TmPtAs (P63/mmc) | ML-r²SCAN | formation energy with spin-orbit coupling -1.33 eV/atom
SrZnCo2F8 (P-1) | ML-r2SCAN+U | distance to the next conduction band of its spin 0.46 eV